# Properties predicted by machine learning for materials that may not exist (not simulated directly)

amorphous Se46Si38Co16 oxide was studied in ML-r2SCAN+rVV10 (remark: a learned potential made the glass), where its density equals 3.53 g cm⁻³.
Within ML-r2SCAN+rVV10, amorphous Hf40La32Si23Nb5 oxide (remark: a learned potential made the glass) is found to have a density of 6.55 g cm⁻³.
(SiO2)0.63(B2O3)0.192(P2O5)0.178 glass was studied in ML-r2SCAN+rVV10 (remark: a learned potential made the glass), where its density equals 2.23 g cm⁻³.
Within ML-r2SCAN+rVV10, (ZnO)0.53(SnO2)0.38(SiO2)0.09 glass (remark: a learned potential made the glass) is found to have a density of 5.80 g cm⁻³.